Estimated by a model fitted to DFT

bismuth(011̄2) [R3̄m]/platinum manganese (101) [P4/mmm] by ML-predicted r2SCAN+rVV10 => work of separation (WoS) 1.76 J/m^2
P6/mmm CoSn(10-10) on Pm-3m Sr3SnO(100) by ML-predicted r2SCAN+rVV10 => work of separation (WoS) 1.75 J/m^2